Compound  Functional  Rigid work of separation [J/m²]
single-layer HfSe2 on a Ta2Se electrode  ML-r²SCAN+rVV10  0.38
single-layer GaSe on a Sb(0001) electrode  ML-r²SCAN+rVV10  0.22
single-layer MoTe2 on an Ag(111) electrode  ML-r²SCAN+rVV10  0.78
single-layer MoSSe (Se side down) on a RhTe2 electrode  ML-r²SCAN+rVV10  0.32